Machine-learning estimates, not calculations

| Formula | Space group | Case | Theory | Result |
|---|---|---|---|---|
| HfZrO4 (HZO) | Pc | complex formed by a Ga-on-Hf substitution and a P-on-Zr substitution, an ordered alloy | ML-estimated hybrid DFT (HSE06) | binding energy of the complex (positive if bound) for Ga_{Hf}^{-2} + P_{Zr}^{-3} → (Ga_{Hf}-P_{Zr})^{-5} -0.1 eV |
| GaN (gallium nitride) | - | complex formed by an Y-on-Ga substitution and the Ga self-interstitial | estimated hybrid DFT (HSE06) | binding energy of the complex (positive if bound) for Y_{Ga}^{0} + Ga_{i}^{+1} → (Y_{Ga}-Ga_{i})^{+1} 0.36 eV |
| corundum (alumina) | - | complex formed by a Sn-on-Al substitution and the Al self-interstitial | estimated hybrid DFT (HSE06) | binding energy of the complex (positive if bound) for Sn_{Al}^{+1} + Al_{i}^{+3} → (Sn_{Al}-Al_{i})^{+4} -1.36 eV |
| monoclinic hafnium oxide | P2_1/c | complex formed by a Zr-on-Hf substitution and a H interstitial | surrogate hybrid DFT (HSE06) | binding energy of the complex (positive if bound) for Fermi energy at the conduction band edge 0 eV |
| cubic yttrium oxide | Ia-3 | complex formed by a Ca-on-Y substitution and a P-on-O substitution | estimated hybrid DFT (HSE06) | binding energy of the complex (positive if bound) for Ca_{Y}^{-1} + P_{O}^{0} → (Ca_{Y}-P_{O})^{-1} 0.26 eV |
| rutile tin dioxide | P4_2/mnm | complex formed by an Ag-on-Sn substitution and a Lu-on-Sn substitution | estimated hybrid DFT (HSE06) | binding energy of the complex (positive if bound) for Fermi energy at the conduction band edge -1.06 eV |
| MgO | Fm-3m | Ca on Mg's site next to interstitial Cu | ML-estimated hybrid DFT (HSE06) | binding energy of the complex (positive if bound) for Fermi energy at the conduction band edge 0.39 eV |
| cubic boron arsenide | F-43m | complex formed by a Cu interstitial and a H interstitial | surrogate hybrid DFT (HSE06) | binding energy of the complex (positive if bound) for Cu_{i}^{+1} + H_{i}^{+1} → (Cu_{i}-H_{i})^{+2} -0.17 eV |
| wurtzite AlN | P63mc | As on N's site next to Mg on Al's site | surrogate hybrid DFT (HSE06) | binding energy of the complex (positive if bound) for As_{N}^{+3} + Mg_{Al}^{0} + h⁺ → (As_{N}-Mg_{Al})^{+4} 2.75 eV |
| ZnO (zinc oxide) | - | complex formed by a B-on-Zn substitution and a Re-on-Zn substitution | ML-hybrid DFT (HSE06) | binding energy of the complex (positive if bound) for B_{Zn}^{+1} + Re_{Zn}^{+1} → (B_{Zn}-Re_{Zn})^{+2} -0.24 eV |
| alpha-quartz silica | - | complex formed by an Al-on-Si substitution and Si on the O site | estimated hybrid DFT (HSE06) | binding energy of the complex (positive if bound) for Al_{Si}^{-1} + Si_{O}^{-1} → (Al_{Si}-Si_{O})^{-2} -0.9 eV |
| monoclinic ZrO2 | P21/c | As on Zr's site next to W on Zr's site | estimated hybrid DFT (HSE06) | binding energy of the complex (positive if bound) for neutral pair from neutral constituents 1.08 eV |
| Si (silicon) | - | complex formed by a substitutional Zn atom and a vanadium interstitial | surrogate hybrid DFT (HSE06) | binding energy of the complex (positive if bound) for Zn_{Si}^{-1} + vanadium_{i}^{+2} → (Zn_{Si}-vanadium_{i})^{+1} 1.96 eV |
| GaP (gallium phosphide) | - | complex formed by a Be-on-Ga substitution and an O interstitial | ML-hybrid DFT (HSE06) | binding energy of the complex (positive if bound) for neutral pair from neutral constituents 0.38 eV |
| beta-Ga2O3 | C2/m | S on O's site next to W on Ga's site | ML-predicted hybrid DFT (HSE06) | binding energy of the complex (positive if bound) for S_{O}^{+2} + W_{Ga}^{+3} → (S_{O}-W_{Ga})^{+5} -1.54 eV |
| 4H-silicon carbide | - | complex formed by a Ge-on-Si substitution and a Cr interstitial | ML-predicted hybrid DFT (HSE06) | binding energy of the complex (positive if bound) for Ge_{Si}^{0} + Cr_{i}^{+2} → (Ge_{Si}-Cr_{i})^{+2} -0.03 eV |
| Ge (germanium) | - | complex formed by a substitutional Zn atom and a substitutional Zn atom | ML-hybrid DFT (HSE06) | binding energy of the complex (positive if bound) for neutral pair from neutral constituents -0.11 eV |
| cubic diamond (carbon) | - | complex formed by a substitutional N atom and a Fe interstitial | ML-estimated hybrid DFT (HSE06) | binding energy of the complex (positive if bound) for N_{C}^{-1} + Fe_{i}^{0} → (N_{C}-Fe_{i})^{-1} 2.68 eV |
| ceria (CeO2) | - | complex formed by an In-on-Ce substitution and a K-on-Ce substitution | surrogate hybrid DFT (HSE06) | binding energy of the complex (positive if bound) for In_{Ce}^{-1} + K_{Ce}^{-3} → (In_{Ce}-K_{Ce})^{-4} 0.03 eV |
| bixbyite indium oxide | Ia-3 | complex formed by a F-on-O substitution and a K interstitial | estimated hybrid DFT (HSE06) | binding energy of the complex (positive if bound) for F_{O}^{+1} + K_{i}^{+1} → (F_{O}-K_{i})^{+2} -0.3 eV |
| CuAu-I ordered InGaAs2 | P-4m2 | O on As's site next to interstitial Fe, an ordered alloy | ML-estimated hybrid DFT (HSE06) | binding energy of the complex (positive if bound) for O_{As}^{+1} + Fe_{i}^{0} → (O_{As}-Fe_{i})^{+1} 0.26 eV |
| zinc-blende GaAs | F-43m | Sn on Ga's site next to Ti on Ga's site | estimated hybrid DFT (HSE06) | binding energy of the complex (positive if bound) for Fermi energy at the conduction band edge 0.01 eV |
| ZrSiO4 (zirconium silicate) | I4_1/amd | complex formed by a Be-on-Si substitution and a Mg-on-Si substitution | ML-predicted hybrid DFT (HSE06) | binding energy of the complex (positive if bound) for Be_{Si}^{-1} + Mg_{Si}^{-2} → (Be_{Si}-Mg_{Si})^{-3} -0.08 eV |
| InGaZnO4 (IGZO) | P2/m | complex formed by a missing Zn atom and a Na interstitial, an ordered alloy | ML-estimated hybrid DFT (HSE06) | binding energy of the complex (positive if bound) for Fermi energy at the conduction band edge 2.01 eV |
| BN (boron nitride) | F-43m | complex formed by a F-on-N substitution and a Fe-on-B substitution | estimated hybrid DFT (HSE06) | binding energy of the complex (positive if bound) for F_{N}^{-1} + Fe_{B}^{-1} → (F_{N}-Fe_{B})^{-2} 2.65 eV |
| cuprite cuprous oxide | - | complex formed by a N-on-O substitution and a missing O atom | ML-estimated hybrid DFT (HSE06) | binding energy of the complex (positive if bound) for Fermi energy at mid-gap 0 eV |
| rutile (titanium dioxide) | - | complex formed by a Cl interstitial and a Cu interstitial | ML-predicted hybrid DFT (HSE06) | binding energy of the complex (positive if bound) for Cl_{i}^{+1} + Cu_{i}^{+2} → (Cl_{i}-Cu_{i})^{+3} 0.17 eV |
| 2H-WS2 | P63/mmc | P on S's site next to interstitial N | ML-predicted hybrid DFT (HSE06) | binding energy of the complex (positive if bound) for P_{S}^{-1} + N_{i}^{-1} → (P_{S}-N_{i})^{-2} -0.14 eV |
| zinc-blende InP | F-43m | Ge on In's site next to a vacancy of In | ML-predicted hybrid DFT (HSE06) | binding energy of the complex (positive if bound) for Ge_{In}^{+1} + v_{In}^{0} → (Ge_{In}-v_{In})^{+1} 0.08 eV |
| hafnon (hafnium silicate) | - | complex formed by an Al-on-Si substitution and a Cd-on-Si substitution | ML-estimated hybrid DFT (HSE06) | binding energy of the complex (positive if bound) for Al_{Si}^{-1} + Cd_{Si}^{-2} → (Al_{Si}-Cd_{Si})^{-3} -0.69 eV |